Estimates, from a fitted model

# ML-estimated band-gap energy [eV]; ML-estimated incompressibility [GPa]; ML-estimated volume per atom [Å³ per atom]
GeTe0.6Se0.4 = 0.60 40.4 25
Ba2Ti4O9F2 = 3.2 110 12.9
Cd6Sb4.76As2.24 = 0.44 48.8 27
Co11(LiO6)5 = 0.8 72 10.2
AgIn3As2Se2 = 0.50 51 27
K2Sn3(GaS5)2 = 2.6 23.0 26
LiMnSb (lithium manganese antimonide) = 0.8 35.2 22
Gd2.63Sc1.37S6 = 1.8 82 21
Rb2In0.71Sb0.29AgBr6 = 2.3 21.8 34
Zr0.08Si0.92O2 = 7.3 60 13.3
Sc0.005Ge0.995Se2 [P-3m1] = 2.0 20.4 27
Sr2GeBi4Te9 = 0.19 34.6 33
Ba4Nb2Se6O21 = 3.9 42.3 16.2
Ga0.9866Ta0.4934Nb0.5Cr0.014Fe0.006O4 = 3.9 205 11.2
VPS4 = 1.3 24.1 21
Cu0.02Zn0.98Cr2Se4 (copper zinc chromium selenide) = 1.3 76 21